Estimated by a model fitted to DFT

ML-estimated r2SCAN+rVV10 predicts that Mn2Au(001) [I4/mmm] deposited on KHgF3(110) [Pm-3m] (remark: this method failed a lab check: work of separation) has a work of separation of 2.78 J/m2.

ML-estimated r2SCAN+rVV10 predicts that TiSb2(101) [I4/mcm] deposited on LaCd(100) [Pm-3m] has a work of separation of 2.22 J/m2.

ML-estimated r2SCAN+rVV10 predicts that KLaO2(10-14) [R-3m] deposited on Si(100) [Fd-3m] has a work of separation of 1.91 J/m2.

ML-estimated r2SCAN+rVV10 gives Rh(111) [Fm-3m] deposited on TiAl3(101) [I4/mmm] a work of separation of 4.91 J/m2.